Machine-learning estimates, not calculations

surrogate r²SCAN+rVV10 predicts that B2 ErMg (110)/tetragonal Zr3Ge (100) has a work of separation of 2.56 J/m². surrogate r²SCAN+rVV10 predicts that tetragonal ZrAl3 (001)/orthorhombic OsP2 (101) (remark: this method failed a lab check: work of separation) has a work of separation of 3.49 J/m². surrogate r²SCAN+rVV10 gives the graphite-structured C (0001)–Ta (110) interface (remark: this method failed its lab check) a work of separation of 1.18 J/m². surrogate r²SCAN+rVV10 gives cubic KCl (110)/rhombohedral KYS2 (10-14) a work of separation of 0.36 J/m². surrogate r²SCAN+rVV10 predicts that P-6m2 ZrTe(10-10) on P41212 MgAs4(100) (remark: this method failed a lab check: work of separation) has a work of separation of 0.27 J/m². surrogate r²SCAN+rVV10 gives the BiOCl (001)–In (101) interface (remark: this method failed a lab check: a work of adhesion's change between two substrates) a work of separation of 0.35 J/m². surrogate r²SCAN+rVV10 predicts that fcc Cu (100)/rhombohedral RbTbSe2 (10-14) (remark: this method failed a lab check: work of separation) has a work of separation of 0.93 J/m². surrogate r²SCAN+rVV10 gives orthorhombic In4Se3 (010)/zinc-blende ZnTe (110) a work of separation of 0.2 J/m². surrogate r²SCAN+rVV10 gives A15 Nb3Au (100)/rhombohedral KLaS2 (0001) (remark: this method failed a lab check: work of separation) a work of separation of 0.61 J/m². surrogate r²SCAN+rVV10 gives C49 ZrSi2 (001)/α-MoGe2 (001) a work of separation of 3.05 J/m². surrogate r²SCAN+rVV10 gives P6/mmm ScB2(11-20) on P4/nmm SnO(001) (remark: this method failed a lab check: work of separation) a work of separation of 0.99 J/m². surrogate r²SCAN+rVV10 predicts that cubic FeNi3 (111)/tetragonal AlInAs2 (100) [zincblende (110)] (remark: this method failed a lab check: work of separation) has a work of separation of 2.22 J/m².